Rough figures, taken from calculations and perturbed at random

| Crystal | Space group | Case | Theory | Remark | Result |
|---|---|---|---|---|---|
| Ge | Fd-3m | Cu atom at an interstitial site [+1], diamond-cubic | approximate r2SCAN | The lowest form's or the saddle's largest moves, in the smaller cell and then in HSE06, add up to over 0.8 Å, so HSE06's value is less sure | diffusion barrier (in all three dimensions) 0.5 eV |
| h-BN | - | silicon in place of one boron atom paired with the boron vacancy | approximate HSE06 | Si_B–v_B(+1) has rearranged away from the named sites | location of ε(+1/0) above the valence band edge 2.1 eV |